Estimates, from a fitted model

ML-estimated Debye temperature [K]
Lu0.97Sc0.03 | 180
Bi1.98Pb0.02Pd | 150
AlIr3 | 320
InGaTiO5 | 500
GaPr2W2 | 210
Tm3Ni5Sn2 | 290
tetragonal ScNi2Se2 [I4/mmm, #139] | 280
monoclinic Ca2YIrO6 [P21/c, #14] | 460